At the ML-r²SCAN level, TiIn4Ag8Pt7 (C2) shows a formation energy from the elements of -0.33 eV per atom. According to ML-r²SCAN, Y5Nb (Cmmm) has a plasma frequency of 2.30 eV. At the ML-r2SCAN+rVV10 with HSE06 band edges level, P63mc BeO(11-20) on Fm-3m CrN(100) shows a band offset VBM(BeO) − VBM(CrN) of -3.61 eV. According to ML-HSE, double perovskite LuBa2SbO6 has an ε_inf of 3.84.